Estimates for ideal, clean interfaces

With estimated r²SCAN+rVV10, we obtain for P42/mnm Ti2N(110) on Cmcm AgCuS(010) (remark: this method failed a lab check: work of separation) a work of interfacial separation of 3.63 J m⁻².

Calculations on P-3m1 NiTe2(0001) on P-62m Pd2Si(10-10) with estimated r²SCAN+rVV10 yield a work of interfacial separation of 1.61 J m⁻².

Calculations on trigonal GeO2(10-11) with a RbBr(100) overlayer with estimated r²SCAN+rVV10 yield a work of interfacial separation of 0.3 J m⁻².

Calculations on Pt(111) with a PrMg(100) overlayer with estimated r²SCAN+rVV10 yield a work of interfacial separation of 4.42 J m⁻².

Calculations on tetragonal HfO2(001) with a Sr2Nb5O9(001) overlayer with estimated r²SCAN+rVV10 (remark: this method failed a lab check: work of separation) yield a work of interfacial separation of 1.54 J m⁻².

Calculations on R-3m RbNdSe2(10-14) on I-42d AgGaS2(110) with estimated r²SCAN+rVV10 yield a work of interfacial separation of 0.51 J m⁻².

With estimated r²SCAN+rVV10, we obtain for VB2(10-12) with a TaN(10-10) (P-6m2) overlayer a work of interfacial separation of 3.56 J m⁻².

With estimated r²SCAN+rVV10, we obtain for CdTe(110) with a TiSi(001) overlayer (remark: this method failed a lab check: work of separation) a work of interfacial separation of 1.2 J m⁻².

With estimated r²SCAN+rVV10, we obtain for KLaO2(0001) with a FeAl6(001) overlayer (remark: this method failed a lab check: work of separation) a work of interfacial separation of 0.37 J m⁻².

With estimated r²SCAN+rVV10, we obtain for TaN(10-10) (P-6m2) with a Mo3Ga(110) overlayer a work of interfacial separation of 3.33 J m⁻².

With estimated r²SCAN+rVV10, we obtain for Pm-3m Ti3InN(110) on F-43m TiCoSb(110) (remark: this method failed a lab check: work of separation) a work of interfacial separation of 3.7 J m⁻².

With estimated r²SCAN+rVV10, we obtain for TlBr(100) with an IrGe(011) overlayer (remark: this method failed a lab check: work of separation) a work of interfacial separation of 0.7 J m⁻².

Calculations on LaCuOSe(102) with a LaRh(010) overlayer with estimated r²SCAN+rVV10 (remark: this method failed a lab check: work of separation) yield a work of interfacial separation of 1.33 J m⁻².

Calculations on RbCl(110) with an Ag(110) overlayer with estimated r²SCAN+rVV10 (remark: this method failed a lab check: work of separation) yield a work of interfacial separation of 0.39 J m⁻².

With estimated r²SCAN+rVV10, we obtain for Ag(001) on MoB2(01−12) (rhombohedral MoB2 structure) (remark: this method has passed no lab check, and failed one on pairs that react) a work of separation (WoS) of 2.45 J m⁻².

Calculations on Nb2B3(010) with a bcc W(110) overlayer with estimated r²SCAN+rVV10 yield a work of interfacial separation of 4.83 J m⁻².

Calculations on Cmcm VB(001) on Fm-3m NbN(100) with estimated r²SCAN+rVV10 yield a work of interfacial separation of 3.6 J m⁻².

With estimated r²SCAN+rVV10, we obtain for Cu2CdSiTe4(001) with a MgO(100) overlayer a work of interfacial separation of 0.52 J m⁻².

Calculations on I4/mmm NbPd3(001) on Fm-3m PaAs(100) with estimated r²SCAN+rVV10 yield a work of interfacial separation of 3.77 J m⁻².

Calculations on SrAg5(0001) with a LaPd3(111) overlayer with estimated r²SCAN+rVV10 yield a work of interfacial separation of 2.19 J m⁻².

Calculations on Pd(111) with a Ta2C(10-10) overlayer with estimated r²SCAN+rVV10 yield a work of interfacial separation of 5.71 J m⁻².

Calculations on YPd3(111) with an Au(111) overlayer with estimated r²SCAN+rVV10 yield a work of interfacial separation of 2.99 J m⁻².

Calculations on Ag2F(01-11) with a Zr(0001) overlayer with estimated r²SCAN+rVV10 yield a work of interfacial separation of 3.7 J m⁻².

With estimated r²SCAN+rVV10, we obtain for PtCoO2(11-20) with a Ti2InN(10-10) overlayer a work of interfacial separation of 2.46 J m⁻².

Calculations on the interface between Ir(111) and AlF3(11−20) with estimated r²SCAN+rVV10 (remark: this method failed a lab check: a work of adhesion's change between two substrates) yield a work of separation (WoS) of 0.3 J m⁻².

Calculations on Ni3C(10-14) with a NbC(100) overlayer with estimated r²SCAN+rVV10 yield a work of interfacial separation of 3.43 J m⁻².

With estimated r²SCAN+rVV10, we obtain for Bi2Te3(0001) with a cubic C(111) overlayer a work of interfacial separation of 1.04 J m⁻².

Calculations on NdOCl(001) with a cubic CdS(110) overlayer with estimated r²SCAN+rVV10 yield a work of interfacial separation of 0.4 J m⁻².

With estimated r²SCAN+rVV10, we obtain for Fm-3m Au(100) on Fd-3m TiW(110) [bcc (110)] a work of interfacial separation of 4.1 J m⁻².

Calculations on SrH2(100) with a CrSi2(10-10) overlayer with estimated r²SCAN+rVV10 yield a work of interfacial separation of 1.68 J m⁻².

With estimated r²SCAN+rVV10, we obtain for Al4C3(0001) with a Ho(0001) overlayer (remark: this method failed a lab check: work of separation) a work of interfacial separation of 1.82 J m⁻².

With estimated r²SCAN+rVV10, we obtain for NaI(110) with a HoTl(111) overlayer (remark: this method failed a lab check: work of separation) a work of interfacial separation of 0.57 J m⁻².